{"formula": "GaSb/In0.4375Al0.125Ga0.4375As0.75Sb0.25 heterojunction, pseudomorphic on GaAs(001)", "xc": "ML-HSE06 + spin-orbit coupling", "remark": "this method failed a lab check", "conduction band offset of the second layer with respect to the first layer [eV]": -0.3}
{"formula": "GaAs/InAlAs (In content 56.25%) heterojunction, pseudomorphic on In0.045Ga0.955As(001)", "xc": "ML-HSE06 + spin-orbit coupling", "remark": "this method failed a lab check", "conduction band offset of the second layer with respect to the first layer [eV]": 0.0}
{"formula": "Al0.5Ga0.5As0.0625Sb0.9375/GaAsSb (Sb content 93.75%) heterojunction, pseudomorphic on InAs(001)", "xc": "ML-HSE06 + spin-orbit coupling", "remark": "this method failed a lab check", "conduction band offset of the second layer with respect to the first layer [eV]": -0.4}
{"formula": "InAs/Al0.0625Ga0.9375As0.375P0.625 heterojunction, pseudomorphic on GaP(001)", "xc": "ML-HSE06 + spin-orbit coupling", "remark": "this method failed a lab check", "conduction band offset of the second layer with respect to the first layer [eV]": 1.0}
{"formula": "In0.3125Ga0.6875As/In0.75Al0.25As0.75Sb0.25 on InP(001)", "xc": "ML-HSE06 + spin-orbit coupling", "remark": "this method failed a lab check", "conduction band offset of the second layer with respect to the first layer [eV]": 0.2}
{"formula": "In0.3125Ga0.6875Sb/ZnS0.4375Te0.5625 on InP(001)", "xc": "ML-HSE06 + spin-orbit coupling", "remark": "this method failed a lab check", "conduction band offset of the second layer with respect to the first layer [eV]": 0.3}
{"formula": "Al0.5625Ga0.4375As0.9375Sb0.0625/ZnCdS (Zn content 31.25%) heterojunction, pseudomorphic on AlAs0.0625P0.9375(001)", "xc": "ML-HSE06 + spin-orbit coupling", "remark": "this method failed a lab check", "conduction band offset of the second layer with respect to the first layer [eV]": -0.6}
{"formula": "Al0.625Ga0.375As0.5Sb0.5/In0.875Al0.125As0.1875P0.8125 on In0.875Al0.125As(001)", "xc": "ML-HSE06 + spin-orbit coupling", "remark": "this method failed a lab check", "conduction band offset of the second layer with respect to the first layer [eV]": -0.6}
{"formula": "GaAsSb (Sb content 37.5%)/MgS heterojunction, pseudomorphic on AlAs0.75Sb0.25(001)", "xc": "ML-HSE06 + spin-orbit coupling", "remark": "this method failed a lab check", "conduction band offset of the second layer with respect to the first layer [eV]": 0.6}
{"formula": "GaAsSb (Sb content 93.75%)/CdS heterojunction, pseudomorphic on AlAs0.6875Sb0.3125(001)", "xc": "ML-HSE06 + spin-orbit coupling", "remark": "this method failed a lab check", "conduction band offset of the second layer with respect to the first layer [eV]": -0.8}
{"formula": "ZnSSe (Se content 62.5%)/Ge heterojunction, pseudomorphic on Si0.75Ge0.25(110)", "xc": "ML-HSE06 + spin-orbit coupling", "remark": "this method failed a lab check", "conduction band offset of the second layer with respect to the first layer [eV]": -0.1}
{"formula": "In0.125Ga0.875As0.3125Sb0.6875/CdS0.5Se0.3125Te0.1875 heterojunction, pseudomorphic on GaSb(001)", "xc": "ML-HSE06 + spin-orbit coupling", "remark": "this method failed a lab check", "conduction band offset of the second layer with respect to the first layer [eV]": -0.1}
{"formula": "In0.1875Ga0.8125As0.6875Sb0.3125/Al0.75Ga0.25As0.4375Sb0.5625 on GaP(110)", "xc": "ML-HSE06 + spin-orbit coupling", "remark": "this method failed a lab check", "conduction band offset of the second layer with respect to the first layer [eV]": -0.1}
{"formula": "In0.5Ga0.5As0.9375P0.0625/AlAs heterojunction, pseudomorphic on GaAs(001)", "xc": "ML-HSE06 + spin-orbit coupling", "remark": "this method failed a lab check", "conduction band offset of the second layer with respect to the first layer [eV]": 0.4}
{"formula": "InAlAs (In content 75%)/In0.5Al0.5As0.75Sb0.25 heterojunction, pseudomorphic on In0.125Ga0.875P(001)", "xc": "ML-HSE06 + spin-orbit coupling", "remark": "this method failed a lab check", "conduction band offset of the second layer with respect to the first layer [eV]": 0.2}
{"formula": "InGaAs (In content 50%)/InAlAs (In content 37.5%) heterojunction, pseudomorphic on InP(110)", "xc": "ML-HSE06 + spin-orbit coupling", "remark": "this method failed a lab check", "conduction band offset of the second layer with respect to the first layer [eV]": 0.6}